crystal; functional; remark; ideal work of separation [J m-2]
P6_3/mmc Pt2B(0001) grown on P-3m1 CaMg2Bi2(10-11); ML-r2SCAN+rVV10; this method failed a lab check; 1.85
Fm-3m CaS(100) grown on P-3m1 BaMg2Sb2(0001); ML-r2SCAN+rVV10; this method failed a lab check; 0.75
Fm-3m CaF2(111) on Pm-3m SrTiO3(100); ML-r2SCAN+rVV10; this method failed a lab check; 0.80
Cmcm CaAg(010) grown on Fm-3m CaO(100); ML-r2SCAN+rVV10; this method failed a lab check; 0.58